Rough figures, taken from calculations and perturbed at random

Formula	Space group	Case	Functional	Remark	Result
monoclinic HfO2	P2_1/c	Sn-for-Hf substitution neighboring a Hf vacancy defect	approximate HSE	the host may rearrange around Sn_Hf–v_Hf(0); Sn_Hf–v_Hf can rearrange into a lower defect; the host may rearrange around v_Hf(0)	association energy (> 0 is attractive) for Sn_Hf^0 + Vac_Hf^0 → (Sn_Hf-Vac_Hf)^0 -0.58 eV
diamond cubic Si	-	B at a substitutional site neighboring Te at a substitutional site	approximate HSE	-	association energy (> 0 is attractive) for B_Si^- + Te_Si^+ → (B_Si-Te_Si)^0 0.63 eV
wurtzite GaN	-	Ca-for-Ga substitution neighboring a Ge-for-Ga substitution	approximate HSE	-	association energy (> 0 is attractive) for Ca_Ga^0 + Ge_Ga^+ → (Ca_Ga-Ge_Ga)^+ 0.27 eV
SiC	F-43m	Cu migration by the interstitial mechanism, 3C, charge +1	approximate r²SCAN	-	migration energy (Em) for three-dimensional transport 1.6 eV
ZrO2	P21/c	Cu migration by the interstitial mechanism, monoclinic, charge +1	approximate r²SCAN	-	2D migration barrier in the (1 0 0) plane 1.67 eV